Machine-learning estimates, not calculations

Within surrogate r²SCAN+rVV10, Fm-3m Pt(111) on Pnma NdRhO3(011) (remark: this method failed a lab check: work of separation) is found to have a work of separation of 2.38 J/m².

a tetragonal Ta2Si(112)/tetragonal Nb3B2(110) stack was studied in surrogate r²SCAN+rVV10, where its work of separation equals 5.05 J/m².

Within surrogate r²SCAN+rVV10, a cubic CoAl(110)/rock-salt InTe(100) stack is found to have a work of separation of 1.45 J/m².

Within surrogate r²SCAN+rVV10, a cubic BaZrO3(110)/tetragonal ZrO2(100) stack is found to have a work of separation of 1.59 J/m².